Output of a DFT surrogate.

According to ML-r2SCAN with HSE06 band edges, the point defect Mg<sub>Ca</sub> in CaMg<sub>2</sub>Te<sub>2</sub> (space group P-3m1) (at the defect's most favorable μ limit) (remark: further charges may be stable) has a formation energy ΔE<sub>f</sub> with the Fermi level at the center of the bandgap of 0.18 eV.
At the ML-r2SCAN+rVV10 with HSE06 band edges level, N on Te's site in Mg4TeSe3 (space group P-43m) (in the growth that favours it most) (remark: further charges may be stable) shows a formation energy ΔE<sub>f</sub> with the Fermi level at the center of the bandgap of 1.54 eV.
According to ML-r2SCAN+rVV10 with HSE06 band edges, the point defect Ge<sub>Te</sub> in AlBeTe<sub>2</sub> (space group R3m) (at the defect's most favorable μ limit) (remark: further charges may be stable) has a formation energy ΔE<sub>f</sub> with the Fermi level at the center of the bandgap of 1.30 eV.
According to an ML model of the study of a defect (r2SCAN+rVV10, against HSE06's band edges), the point defect Mg<sub>In</sub> in InP (space group F-43m) (remark: further charges may be stable) has a defect formation enthalpy at mid-gap E<sub>F</sub> under the growth conditions most favourable to the defect of 0.47 eV.